Estimates for ideal, clean interfaces

According to surrogate r2SCAN+rVV10, TiH2(112) on top of Ta(110) has a work of separation of 3.15 J/m².
At the surrogate r2SCAN+rVV10 level, Pd3Te2(010) on top of body-centered cubic W(111) shows a work of separation of 3.7 J/m².
At the surrogate r2SCAN+rVV10 level, Ru(10-11) on top of ScPtSb(110) (remark: this method failed a lab check: work of separation) shows a work of separation of 3.46 J/m².
At the surrogate r2SCAN+rVV10 level, I-4 Ni3P(110) on Pm-3m PrMg(110) shows a work of separation of 2.74 J/m².
According to surrogate r2SCAN+rVV10, hexagonal Co(0001) on top of TiSi2(010) [Cmcm] has a work of separation of 4.52 J/m².
At the surrogate r2SCAN+rVV10 level, YSi(111) on top of Ti(10-11) shows a work of separation of 3.16 J/m².
According to surrogate r2SCAN+rVV10, Ga(010) on RuO2(101) (remark: this method has passed no lab check, and failed one on pairs that react) has a work of separation of 2.44 J/m².
At the surrogate r2SCAN+rVV10 level, PdGe(111) on top of NbB(001) shows a work of separation of 3.2 J/m².
According to surrogate r2SCAN+rVV10, orthorhombic CaSnO3(010) on top of MgSe(100) has a work of separation of 1.62 J/m².
According to surrogate r2SCAN+rVV10, BaSnO3(110) on top of BaSrTi2O6(100) [perovskite (110)] has a work of separation of 3.15 J/m².
At the surrogate r2SCAN+rVV10 level, Zr(0001) on top of NiSb(10-11) shows a work of separation of 3.46 J/m².
According to surrogate r2SCAN+rVV10, P4/mmm FePd(101) on Fm-3m LiBr(100) (remark: this method failed a lab check: work of separation) has a work of separation of 0.5 J/m².
According to surrogate r2SCAN+rVV10, TmMg(110) on top of Sr2SnS4(100) (remark: this method failed a lab check: work of separation) has a work of separation of 1.86 J/m².
According to surrogate r2SCAN+rVV10, I4/mcm Ta2Ni(110) on R-3c AlF3(0001) (remark: this method failed a lab check: work of separation) has a work of separation of 1.57 J/m².
At the surrogate r2SCAN+rVV10 level, Na(111) on top of Ti3Al(0001) shows a work of separation of 1.28 J/m².
At the surrogate r2SCAN+rVV10 level, RuO2(110) on top of CsH(110) (remark: this method failed a lab check: work of separation) shows a work of separation of 0.85 J/m².